Neural-network predictions for materials that may not exist.

V₃AsP₄O₂₀ in C2/m, silicon substituting for vanadium (Si_{V}) by ML-r²SCAN with HSE06 band edges (remark: further charges may be stable) → (+/0) charge transition level above the VBM 0.88 eV
ScCu₅Si₂ in Immm, (010) slab by ML-r²SCAN+rVV10 → vacuum work function 4.53 eV
DyPdMn in P6̄2m, (112̄1) slab by ML-DFT (r2SCAN) → surface formation energy 1.29 J/m2
amorphous Al63Mg29Si8 oxide by ML-r²SCAN with HSE06's shift (remark: a learned potential made the glass; this method failed a lab check) → predicted Tauc bandgap Eg 5.26 eV